Machine-learning estimates, not calculations

The Si_Hf–Cᵢ center in polar orthorhombic hafnium oxide in Pca2₁, #29 was studied in ML-predicted HSE06, where its association energy for Si_Hf[0] + Cᵢ[2+] → (Si_Hf-Cᵢ)[2+] (isolated defects minus complex) equals 2.66 eV.

The Hᵢ–Mnᵢ center in silicon-I was studied in ML-estimated HSE06, where its association energy for neutral pair from neutral constituents (isolated defects minus complex) equals 2.22 eV.

The La_Al–Cᵢ center in α-alumina in R-3c, #167 was studied in estimated HSE06, where its association energy for La_Al[0] + Cᵢ[0] → (La_Al-Cᵢ)[0] (isolated defects minus complex) equals 0.54 eV.

The Ag_Al–Mn_Al center in w-aluminum nitride was studied in estimated HSE06, where its association energy for Ag_Al[0] + Mn_Al[+] → (Ag_Al-Mn_Al)[+] (isolated defects minus complex) equals 0.88 eV.

The Na_Si–Zn_C center in 4H-silicon carbide was studied in ML-estimated HSE06, where its association energy for Na_Si[0] + Zn_C[0] → (Na_Si-Zn_C)[0] (isolated defects minus complex) equals 2.92 eV.